compound & space group & method & remark & estimated band gap [eV] \\
\hline
tetragonal Co-Pt compound CoPt5 & P4/mmm, no. 123 & ML-r²SCAN & - & 0.00 \\
PrScTi7Zn7 & Pm-3m & ML-r²SCAN & 4f levels left out & 0.00 \\
hexagonal Pr6Ga2P23Pd36Pt10 & P-6, no. 174 & ML-r²SCAN & 4f levels left out & 0.00 \\
hexagonal Ti4ZnGaN2 (titanium zinc gallium nitride) & P-6m2, no. 187 & ML-r²SCAN & - & 0.00 \\